* La2MgIr3Ga4 in P-4m2: ML-DFT-r2SCAN ρ0 × λ 14.8 ×10⁻¹⁶ Ω m²
* Co5NiGa6 in Cmmm: ML-DFT-r2SCAN ρ0 × λ 14.3 ×10⁻¹⁶ Ω m²
* OsSc6Se3Te2 in C2/m: ML-DFT-r2SCAN ρ0 × λ 35.8 ×10⁻¹⁶ Ω m²
* Ta6NiRh in Pm-3: ML-DFT-r2SCAN ρ0 × λ 17.2 ×10⁻¹⁶ Ω m²
* YCo2Ni4MoP5 in Pmma: ML-DFT-r2SCAN ρ0 × λ 29.8 ×10⁻¹⁶ Ω m²
* Sc3CoGe9Rh2 in Cmmm: ML-DFT-r2SCAN ρ0 × λ 18.8 ×10⁻¹⁶ Ω m²
* InAs6Rh2 in Pnnm: ML-DFT-r2SCAN ρ0 × λ 30.3 ×10⁻¹⁶ Ω m²
* BaRh4As2 in P42/mnm: ML-DFT-r2SCAN ρ0 × λ 15.0 ×10⁻¹⁶ Ω m²
* Chevrel-phase YMo6Se8: ML-DFT-r2SCAN ρ0 × λ 54.4 ×10⁻¹⁶ Ω m²
* Ca11Sm4Mn3Rh6 in Cm: ML-DFT-r2SCAN ρ0 × λ 46.5 ×10⁻¹⁶ Ω m²
* Cu3Co in P4/nmm: ML-DFT-r2SCAN ρ0 × λ 8.4 ×10⁻¹⁶ Ω m²
* Sc2MnPd9 in P4/mmm: ML-DFT-r2SCAN ρ0 × λ 13.4 ×10⁻¹⁶ Ω m²